Output of a DFT surrogate for materials that may not exist (not calculations)

PtSi on amorphous ZrO2 by ML-r2SCAN (remark: a learned potential made the glass) => unrelaxed W_sep 1.91 J/m^2
film of Au3Cu on SiGe(110) by ML-r2SCAN => interface energy 0.56 J/m^2
YSb3Se6 (0 1 2) surface (P21/m, monoclinic), from the bulk band edges by ML-HSE06 => ionization energy 5.31 eV
W3Co4Pt2 (P21/m), neutral Co vacancy, Co-rich by ML-r2SCAN => E_f 1.73 eV
In2TeSe2 (P-62c, hexagonal) by ML-r2SCAN => average lattice thermal conductivity κ_L at 300 K without isotope scattering (Boltzmann transport equation, r2SCAN) 1.32 W m⁻¹ K⁻¹
EuB2S4 (Pbcn, orthorhombic) by ML-r²SCAN and HSE06 => static dielectric constant κ 8.0
Re(0001) coating on SrF2(111) by ML-r²SCAN+rVV10 (remark: this method failed a lab check) => interfacial work of separation 0.55 J/m^2
Sr2CoCu (Amm2, orthorhombic) by ML-r2SCAN => formation enthalpy 0.11 eV/atom
WCo2B (Amm2, orthorhombic) by ML-r2SCAN => bulk modulus B_0 293 GPa
Cs3CuSe2 (R-3c, rhombohedral) by ML-r²SCAN+rVV10 => formation enthalpy -1.06 eV/atom
Bi(0001) coating on MgAl2O4(001) by ML-r²SCAN+rVV10 with HSE06 band edges => electron barrier height 3.47 eV
BaSm2PtO5 (P4/mbm, tetragonal) by ML-r²SCAN, quasi-harmonic to first order => mean linear thermal expansion coefficient at 300 K from r2SCAN 11.1 ppm/K
MnSi on GaP(110) by ML-r2SCAN => interface energy 2.11 J/m^2
amorphous Zn13Te87 by ML-r²SCAN+rVV10 (remark: a learned potential made the glass) => formation energy E_f 0.01 eV/atom
amorphous Si19As18Te63 by ML-HSE06 (remark: a learned potential made the glass) => estimated band gap excluding tail states 1.56 eV
Bi (R-3m, rhombohedral), Sn in dilute solid solution by ML-r²SCAN+rVV10 => impurity solution energy relative to its pure element 0.24 eV
film of LaSe on InP(001) by ML-r2SCAN => interface energy 0.18 J/m^2
GdFeTe3 (Pnma, orthorhombic) by ML-r²SCAN+U, with HSE06's ε∞ => static dielectric constant κ 24.2
Cs5KTi2O7 (P-421m), at 300 K by ML-r2SCAN => isotopically pure lattice thermal conductivity 0.58 W m⁻¹ K⁻¹
SrNiCoF6 (P-31c, trigonal) by ML-r²SCAN+U+rVV10 => electron band mass 33 m_e
OsRu on amorphous HfO2 with 7 O/nm² between them by ML-r2SCAN (remark: a learned potential made the glass) => unrelaxed W_sep 1.97 J/m^2
amorphous Si48Y40La12 oxynitride with 38% N by ML-HSE06 (remark: a learned potential made the glass) => estimated band gap including tail states 4.17 eV
ZnS (F-43m), (110) surface by ML-r²SCAN+rVV10 => surface energy σ 0.70 J/m^2
(Sr,Ge)O_x-inserted amorphous SiO2/HfO2 (inserted cations: 75% Sr, 25% Ge) by ML-r2SCAN (remark: a learned potential made the glass; this method failed a lab check; the HfO2 is largely crystalline) => ΔV_T -0.923 V
NiP on AlGaN2(0001) by ML-r²SCAN with HSE06 band edges (remark: this method failed a lab check) => electron barrier height 1.83 eV
Hg2O3 (0 1 0) surface (Fdd2, orthorhombic), from the bulk band edges by ML-HSE06 => ionization energy 6.89 eV
Sc2ZrTaN4 (P-6m2, hexagonal), V_{N}× center, N-rich by ML-r2SCAN => E_f 3.64 eV
Al0.43Si0.26B0.26La0.05O1.63 glass by ML-r2SCAN (remark: a learned potential made the glass) => static relative permittivity 6.36
La2Y6Ge20Pt3Rh9 (Ibam, orthorhombic) by ML-r2SCAN => modulus of rigidity (G) 55 GPa
Sc (Im-3m, cubic), Pt in dilute solid solution by ML-r2SCAN => impurity solution energy relative to its pure element -2.36 eV
Zr (P6/mmm), dilute Nb solute by ML-r2SCAN => impurity solution energy relative to its pure element 0.63 eV
TlAsSe3 (R3m, rhombohedral) by ML-r²SCAN+rVV10 => electron band mass 0.221 m_e